ML estimates for possibly hypothetical materials.

K2Mo(NH2)6 in P-1; ML-r²SCAN; strongest infrared line's intensity 1002 km/mol
MgAl<sub>4</sub>O<sub>7</sub> in Pmn2<sub>1</sub>; ML-r²SCAN; strongest infrared line's intensity 1060 km/mol
Fe2OBr3 in Amm2; ML-r2SCAN+U and HSE06; strongest infrared line's intensity 1107 km/mol
Pr<sub>2</sub>Cd<sub>2</sub>TiO<sub>7</sub> in P-42<sub>1</sub>m; ML-r²SCAN; strongest infrared line's intensity 2218 km/mol
La2TaMoO6 in Cc; ML-r2SCAN+U and HSE06; strongest infrared line's intensity 1349 km/mol
Li<sub>2</sub>ScAlTe<sub>4</sub> in I-4; ML-r2SCAN+rVV10 and r2SCAN; strongest infrared line's intensity 936 km/mol
ZrSnTe<sub>3</sub>S in Cmc2<sub>1</sub>; ML-r2SCAN+rVV10 and r2SCAN; strongest infrared line's intensity 380 km/mol
Ba<sub>2</sub>Ga<sub>2</sub>O<sub>2</sub>Te<sub>3</sub> in C2/m; ML-r2SCAN+rVV10 and r2SCAN; strongest infrared line's intensity 1085 km/mol
Sr<sub>2</sub>CuO<sub>2</sub>F in R-3m; ML-r²SCAN; strongest infrared line's intensity 878 km/mol
BiMg<sub>2</sub>ScO<sub>6</sub> in R3; ML-r2SCAN+U and HSE06; strongest infrared line's intensity 1996 km/mol
Ag<sub>2</sub>CdSnTe<sub>2</sub>Se<sub>2</sub> in C2; ML-r2SCAN+rVV10 and r2SCAN; strongest infrared line's intensity 217 km/mol
calcium indate in Imma; ML-r²SCAN; strongest infrared line's intensity 1024 km/mol